Output of a DFT surrogate for possibly hypothetical materials (not first-principles results)

[ML-r2SCAN] As4 Co2 Mo1 Ta1 (space group P6̄m2) (remark: probably metallic, and in good metals electrons carry most of the heat): amorphous limit of the lattice thermal conductivity = 1.09 W/m·K
[ML-r2SCAN] ordered Zr₀.₇₅Ti₀.₂₅Mn₂ (space group R3m) (remark: probably metallic, and in good metals electrons carry most of the heat): amorphous limit of the lattice thermal conductivity = 1.06 W/m·K
[ML-r2SCAN] La2 N1 Ni1 (space group Cmcm) (remark: probably metallic, and in good metals electrons carry most of the heat): amorphous limit of the lattice thermal conductivity = 0.647 W/m·K
[ML-r2SCAN] Ga2 Sc1 (space group Fddd) (remark: probably metallic, and in good metals electrons carry most of the heat): amorphous limit of the lattice thermal conductivity = 0.95 W/m·K
[ML-r²SCAN+rVV10] C₁₁H₁₁CdN₃P₈ (space group P1): amorphous limit of the lattice thermal conductivity = 0.807 W/m·K
[ML-r2SCAN] Co5 Fe2 Pt5 Ru5 Ta3 (space group Pmmm) (remark: probably metallic, and in good metals electrons carry most of the heat): amorphous limit of the lattice thermal conductivity = 1.05 W/m·K
[ML-r2SCAN] Cr4 Ga1 Te8 Zn1 (space group F4̄3m) (remark: probably metallic, and in good metals electrons carry most of the heat): amorphous limit of the lattice thermal conductivity = 0.486 W/m·K
[ML-r²SCAN+rVV10] SrCa3Se4 (space group R3m): amorphous limit of the lattice thermal conductivity = 0.509 W/m·K
[ML-r2SCAN] B1 Hf1 Y1 (space group Pnma) (remark: probably metallic, and in good metals electrons carry most of the heat): amorphous limit of the lattice thermal conductivity = 0.727 W/m·K
[ML-r²SCAN+rVV10] In2 Mg1 S2 Te2 (space group R3̄m): amorphous limit of the lattice thermal conductivity = 0.405 W/m·K
[ML-r²SCAN+rVV10] Au2 Ba3 K2 S10 Sb2 (space group C2/m): amorphous limit of the lattice thermal conductivity = 0.377 W/m·K
[ML-r²SCAN+rVV10] Hf1 In4 Se8 (space group R3m): amorphous limit of the lattice thermal conductivity = 0.431 W/m·K
[ML-r2SCAN] CrSm2B4 (space group Immm) (remark: probably metallic, and in good metals electrons carry most of the heat): amorphous limit of the lattice thermal conductivity = 1.39 W/m·K
[ML-r2SCAN] Cd4 Hg1 S13 Sn1 Tl3 Y3 (space group R3̄m): amorphous limit of the lattice thermal conductivity = 0.528 W/m·K
[ML-r2SCAN] Ge2 Ti1 W3 Zn1 Zr6 (space group Cmm2) (remark: probably metallic, and in good metals electrons carry most of the heat): amorphous limit of the lattice thermal conductivity = 0.781 W/m·K
[ML-r2SCAN] Ba3Sr16La4Ga12Co2 (space group C2/m) (remark: probably metallic, and in good metals electrons carry most of the heat): amorphous limit of the lattice thermal conductivity = 0.361 W/m·K
[ML-r2SCAN] Al2 Cu3 Ti1 (space group P6̄2m) (remark: probably metallic, and in good metals electrons carry most of the heat): amorphous limit of the lattice thermal conductivity = 1.22 W/m·K
[ML-r2SCAN] SrGa5 (space group P6/mmm) (remark: probably metallic, and in good metals electrons carry most of the heat): amorphous limit of the lattice thermal conductivity = 0.543 W/m·K
[ML-r2SCAN] B1 Ba1 Pd4 (space group Pnma) (remark: probably metallic, and in good metals electrons carry most of the heat): amorphous limit of the lattice thermal conductivity = 0.679 W/m·K
[ML-r2SCAN] As2 Ge1 S4 (space group Pnma): amorphous limit of the lattice thermal conductivity = 0.482 W/m·K
[ML-r²SCAN+rVV10] InSbP2H34C30S5 (space group P1): amorphous limit of the lattice thermal conductivity = 0.781 W/m·K
[ML-r2SCAN] B2 Mn1 Ru5 Sc2 (space group P2₁/m) (remark: probably metallic, and in good metals electrons carry most of the heat): amorphous limit of the lattice thermal conductivity = 1.34 W/m·K
[ML-r2SCAN] Ba1 Ca2 Co9 (space group R3̄m) (remark: probably metallic, and in good metals electrons carry most of the heat): amorphous limit of the lattice thermal conductivity = 0.739 W/m·K
[ML-r2SCAN] Al4 Hf1 Rh2 Sc1 (space group Amm2) (remark: probably metallic, and in good metals electrons carry most of the heat): amorphous limit of the lattice thermal conductivity = 0.96 W/m·K
[ML-r2SCAN] V2Y3Al (space group P2221) (remark: probably metallic, and in good metals electrons carry most of the heat): amorphous limit of the lattice thermal conductivity = 0.662 W/m·K
[ML-r2SCAN] Ca3MnIn3IrPt2Rh (space group P-4m2) (remark: probably metallic, and in good metals electrons carry most of the heat): amorphous limit of the lattice thermal conductivity = 0.596 W/m·K
[ML-r2SCAN] Bi1 Ga1 Rh2 S6 (space group P2₁/m): amorphous limit of the lattice thermal conductivity = 0.694 W/m·K
[ML-r2SCAN] Zn3CuSi8Ni4 (space group Pnn2) (remark: probably metallic, and in good metals electrons carry most of the heat): amorphous limit of the lattice thermal conductivity = 1.28 W/m·K
[ML-r2SCAN] Al1 Mn1 Pt1 (space group Pnma) (remark: probably metallic, and in good metals electrons carry most of the heat): amorphous limit of the lattice thermal conductivity = 0.800 W/m·K
[ML-r2SCAN] ordered La₃Al₀.₇₅In₀.₂₅Sn₃ (space group Pm3̄m) (remark: probably metallic, and in good metals electrons carry most of the heat): amorphous limit of the lattice thermal conductivity = 0.468 W/m·K
[ML-r2SCAN] Sc4AlRu5 (space group P4/mmm) (remark: probably metallic, and in good metals electrons carry most of the heat): amorphous limit of the lattice thermal conductivity = 1.02 W/m·K
[ML-r2SCAN] Au3 Pt1 Re2 Si8 W14 (space group C2/m) (remark: probably metallic, and in good metals electrons carry most of the heat): amorphous limit of the lattice thermal conductivity = 0.92 W/m·K